Surrogate-model predictions (not calculations)

Task: estimate the ML-r²SCAN with HSE06 band edges result for interstitial H in CaMoO4 [I41/a] (in the growth that favours it most) (remark: further charges may be stable).
Answer: formation energy E_f of the defect with charge -1 for a Fermi level at the top of the valence band 6.62 eV

Task: estimate the ML-r²SCAN result for Y2Ru3Ga5 [Ibam].
Answer: R at λ = 450 nm 45.6 %